Estimates, from a fitted model

Columns: ML-estimated band gap E_g [eV]; ML-estimated bulk modulus [GPa]; ML-estimated Debye temperature θ_D [K]; ML-estimated thermal conductivity [W m⁻¹ K⁻¹]
Rb2Ba3(SnS4)2 is 2.92 24.4 189 0.76
AgH4CSeN2Cl is 3.71 15.2 190 0.68
Ba1.92Mn0.08As2Se5 is 1.43 26.8 177 0.64
Hf0.1Sn0.9O2 (P42/mnm) is 4.04 211 546 40.4
neodymium cadmium indium oxide NdCd4In3O10 is 2.82 145 344 2.70
beryllium lutetium lithium sulfide BeLuLiS3 is 3.52 58 325 2.39
neodymium strontium nickel oxide Nd2SrNiO5 is 2.39 127 368 2.40
Mg0.88Ni0.12Te is 1.57 38.4 207 1.60
Fe3As2S8 is 1.03 37.3 288 3.15
Zn0.1Mn0.9Ga2Se4 is 2.53 44.2 238 2.69
rubidium lithium telluride RbLiTe is 3.01 19.0 184 1.32
CePr3O6 is 2.29 116 347 2.13
europium bismuth iron sulfide Eu3Bi3.2Fe0.8S9 is 0.92 52 215 0.87
LiNbSe2O7 (Cmc21) is 3.76 37.6 358 1.56
Na2BeGeO4 is 5.39 87 542 4.99
Gd4Ti0.9Sn0.1Se4O4 is 0.38 81 271 1.48